compound; symmetry; theory; imaginary part of the dielectric constant due to interband transitions at 3 eV
triclinic Mg6Al4Co9Ge6Ru15; P1; ML-r2SCAN meta-GGA; 15
tetragonal Ba7As3O2; I4/mmm; ML-r²SCAN+rVV10; 7.3
Ca2Sn6Ge; P-3m1; ML-r2SCAN meta-GGA; 15
tetragonal TaNb4Co4P4; I4/m; ML-r2SCAN meta-GGA; 18
tetragonal YSnIn2; P4/mmm; ML-r2SCAN meta-GGA; 12
Y2PtAs; Cmcm; ML-r2SCAN meta-GGA; 12
tetragonal SrCu2GeP; I4mm; ML-r2SCAN meta-GGA; 12
rhombohedral Au6B; R-3m; ML-r2SCAN meta-GGA; 8